Values estimated by a neural network for known or invented materials.

With ML-r2SCAN+rVV10, we obtain for P6/mmm LaZn5(10-10) on P42/mnm SnO2(100) an interface dipole of -2.4 eV.

With ML-r2SCAN+rVV10, we obtain for Fm-3m BaSe(100) on P4mm BaTiO3(100) an interface dipole of -0.7 eV.

With ML-r2SCAN+rVV10, we obtain for MgO₂H₂ (0001) on top of MgSe (100) an interface dipole of -1.1 eV.

Calculations on P4/nmm ZrSiS(001) on F-43m GaP(100) with ML-r2SCAN+rVV10 yield an interface dipole of -0.3 eV.

With ML-r2SCAN+rVV10, we obtain for P42/nmc Nb4O5(101) on P42/mnm MnF2(101) an interface dipole of -0.6 eV.

With ML-r2SCAN+rVV10, we obtain for InGaAs₂ (100) [zincblende (110)] on top of Y₆WO₁₂ (11-20) an interface dipole of 2.1 eV.

With ML-r2SCAN+rVV10, we obtain for I4/mmm ZrH2(101) on I-42d AgAlTe2(110) an interface dipole of -0.5 eV.

Calculations on SrTiN₂ (001) on top of CaTiO₃ (001) with ML-r2SCAN+rVV10 yield an interface dipole of -1.9 eV.

With ML-r2SCAN+rVV10, we obtain for LaMg₃ (100) on top of Ar (100) an interface dipole of 0.5 eV.

With ML-r2SCAN+rVV10, we obtain for PdTe₂ (0001) on top of Si₂N₂O (110) an interface dipole of -0.8 eV.

Calculations on P6222 NbGe2(0001) on P41212 GeO2(101) with ML-r2SCAN+rVV10 yield an interface dipole of -2.0 eV.

Calculations on KBr (100) on top of AlSb (110) with ML-r2SCAN+rVV10 yield an interface dipole of -1.6 eV.